Surrogate-model predictions for possibly hypothetical materials (not simulated directly)

Within ML-HSE, ordered In0.2Al0.8As (#82) is found to have an ε∞ of 8.7.
a (11-23)-oriented ZnIn2Ga2As4Te surface (#160) was studied in ML-r²SCAN+rVV10, where its surface energy equals 0.78 J/m^2.